Surrogate-model predictions

monoclinic hafnium dioxide (P2$_1$/c, no. 14), complex of F in an interstitial position and substitutional Ni on the Hf site / surrogate HSE06 (remark: shallow levels aren't counted) / trap level E$_t$ − E$_v$ (0/−): 1.36 eV
monoclinic zirconium oxide (P2$_1$/c, no. 14), complex of Co in an interstitial position and substitutional S on the O site / ML-estimated HSE06 (remark: shallow levels aren't counted) / trap level E$_t$ − E$_v$ (4+/2+): 1.6 eV